In place of calculations or measurements, all entries below give a machine-learned model's estimate of what the named method would yield. Some random noise has been added.

[ML-estimated HSE06] The binding energy (separated minus paired, all defects neutral) for the Cd-on-Ga substitution with the Sb-on-P substitution as its nearest neighbour in zinc-blende GaP is 0.38 eV.
According to ML-estimated r2SCAN+rVV10, the relaxed interfacial work of separation for W(110)/N-ended TaN(11-21) (ε-TaN structure) with 1/3 ML of C between film and substrate (remark: this method has passed no lab check, and failed one on pairs that react) equals 3.43 J/m2.
The ML-estimated HSE06 number for the total binding energy (neutral cluster relative to all its separate neutral parts, positive if bound) of a single SeMg3V defect in Ge (Fd-3m) is 5.2 eV.
Estimated defect binding energy (pair and separate parts all uncharged, positive means bound) for N on the O sublattice immediately neighbouring Cl at a site normally held by O in θ-Al2O3 (ML-estimated HSE06): about 4.13 eV.
With the ML-estimated HSE06 functional, the pair binding energy for Hf0.5Zr0.5O2 in hafnia's polar orthorhombic form, with Hf and Zr in alternate (001) planes with the O monovacancy sitting right next to a single H interstitial (remark: all defects neutral) works out to 2.4 eV.
Question: For Pd(111) in contact with ζ-Fe2N-type Mo2C(101) across an interface containing an amount of N equivalent to 0.57 ML (remark: not checked against measurements), what is the work of separation after relaxation in ML-estimated r2SCAN? Answer: 1.7 J/m².
According to ML-estimated HSE06, the neutral-pair binding energy for S at a site normally held by O directly beside As substituting for Sn in SnO2 (P42/mnm) equals about 0.38 eV.
For a system consisting of amorphous HfO1.22N0.52 on SiGe(001) with an extra B atom between lattice sites at the interface (remark: an idealized interface; a learned potential made the glass), the ML-estimated r2SCAN segregation energy (negative when the best interface site is more stable than a site inside the semiconductor) is -3.9 eV.
The segregation energy per dopant atom that ML-estimated r2SCAN assigns to Co at an interstitial site at the interface of Si(001) with an overlayer of NbIr (relaxed from COD 2310164) (remark: an idealized interface) is -1.9 eV.
In this work, the defect-pair binding energy for InGaAs2 with the Zn-on-Ga substitution sitting right next to a vacancy left by a missing In atom (remark: all defects neutral) at the ML-estimated HSE06 level is 0.1 eV.
The ML-estimated r2SCAN result for the impurity-modified work of separation of the Cu(111)/MgB2(10-11) (aluminium diboride structure) stack with B at an areal density of 7.4 nm^-2 between the layers (remark: not checked against measurements) is 2.43 J/m2.
The ML-estimated HSE06 functional places the binding energy (separated minus paired, all defects neutral) for a single Br atom replacing Si and interstitial Au side by side in Si at 2.4 eV.
The defect-pair binding energy (all species neutral, positive for attraction) that ML-estimated HSE06 assigns to a defect pair in C with substitutional Ge next to substitutional W is about -0.3 eV.
With the ML-estimated HSE06 functional, the association energy (energy released on pairing, with all species neutral) for the Li_Si substitutional defect adjacent to In on a host lattice site in Si (Fd-3m) works out to 2.04 eV.
At the ML-estimated HSE06 level, the pair dissociation energy (energy needed to split the neutral pair into isolated neutral defects) for ZnTe (F-43m) containing a single Br atom replacing Te and one Bi atom in place of a host Te atom as nearest neighbours is about 1.3 eV.
When Se substituting for O in the first coordination shell of the Sr-on-Y substitution in Y2O3 (remark: all defects neutral) is treated with ML-estimated HSE06, the binding energy is 0.54 eV.
The ML-estimated HSE06 value of the defect-pair binding energy (all species neutral, positive for attraction) for a single As atom replacing S directly beside one Ag atom adsorbed on the sheet in monolayer WS2 is 2.1 eV.
In this work, the separation energy per unit area (after relaxation, impurity kept on the side that minimizes the energy) for an overlayer of Al(111) on molybdenum disilicide-type MoSi2(001) with 11.0 Cl atoms per square nanometre at the buried interface (remark: not checked against measurements) at the ML-estimated r2SCAN level is 0.18 J/m².
